Machine-learning estimates, not calculations

Ca$_3$BN$_3$(110)/Nb$_2$O$_5$(100) interface / estimated r2SCAN+rVV10 / W$_{sep}$: 1.6 J/m²
TiRu(100)/Sr$_3$As$_4$(010) interface / estimated r2SCAN+rVV10 (remark: this method failed a lab check: work of separation) / W$_{sep}$: 3 J/m²
Ti$_2$GaC(0001)/ScSe(100) interface / estimated r2SCAN+rVV10 / W$_{sep}$: 2.5 J/m²
ZrNi$_3$(0001)/Ta$_4$AlC$_3$(0001) interface / estimated r2SCAN+rVV10 / W$_{sep}$: 4.7 J/m²
I4/mcm CuAl2(110) on P4/mbm V3B2(100) / estimated r2SCAN+rVV10 / W$_{sep}$: 4 J/m²
Rb$_2$Se(111)/CaSe(100) interface / estimated r2SCAN+rVV10 / W$_{sep}$: 0.2 J/m²
BaAg$_5$(0001)/PbI$_2$(0001) [4H polytype] interface / estimated r2SCAN+rVV10 (remark: this method failed a lab check: work of separation) / W$_{sep}$: 0.4 J/m²
P63/mmc Ru(0001) on P-3m1 PtTe2(0001) / estimated r2SCAN+rVV10 / W$_{sep}$: 2.1 J/m²
Y$_2$BiO$_2$(101)/RuAl(110) interface / estimated r2SCAN+rVV10 / W$_{sep}$: 1.7 J/m²
F-43m AlSb(100) on P63/mmc MoTe2(0001) / estimated r2SCAN+rVV10 / W$_{sep}$: 0.3 J/m²
Ni$_2$B(211)/YAg(100) interface / estimated r2SCAN+rVV10 / W$_{sep}$: 4.3 J/m²
YPd$_3$(100)/SrBi$_2$Ta$_2$O$_9$(100) interface / estimated r2SCAN+rVV10 (remark: this method failed a lab check: work of separation) / W$_{sep}$: 2.7 J/m²
TmIn$_3$(100)/Ti$_2$O(01-11) interface / estimated r2SCAN+rVV10 / W$_{sep}$: 2.3 J/m²
HfB$_2$(0001)/YSi(111) interface / estimated r2SCAN+rVV10 / W$_{sep}$: 3.2 J/m²
Ba$_3$MgNb$_2$O$_9$(10-12)/Sc$_2$Te$_3$(001) interface / estimated r2SCAN+rVV10 / W$_{sep}$: 0.9 J/m²
Ta(110) on VC(110) (rock salt structure) / estimated r2SCAN+rVV10 (remark: this method has passed no lab check, and failed one on pairs that react) / W$_{sep}$: 5.7 J/m²
TiC(100)/NbRh$_3$(110) interface / estimated r2SCAN+rVV10 / W$_{sep}$: 3.3 J/m²
Fm-3m Rb2O(111) on Pnnm FeP2(010) / estimated r2SCAN+rVV10 / W$_{sep}$: 0.5 J/m²
V$_2$GaC(0001)/Na$_3$P(10-10) interface / estimated r2SCAN+rVV10 (remark: this method failed a lab check: work of separation) / W$_{sep}$: 0.9 J/m²
PbSe(110)/MgSc$_2$S$_4$(110) interface / estimated r2SCAN+rVV10 / W$_{sep}$: 0.6 J/m²
Pt(001) on HfO2(100) (polar orthorhombic hafnia structure) / estimated r2SCAN+rVV10 (remark: this method failed a lab check: a work of adhesion's change between two substrates) / W$_{sep}$: 1.5 J/m²
R3m GeTe(11-20) on I4/mcm Ba3SiO5(112) / estimated r2SCAN+rVV10 / W$_{sep}$: 0.4 J/m²
R-3m TlBiTe2(0001) on R3m InSe(0001) / estimated r2SCAN+rVV10 / W$_{sep}$: 0.2 J/m²
TiAl$_3$(101)/Ni(110) interface / estimated r2SCAN+rVV10 / W$_{sep}$: 4.8 J/m²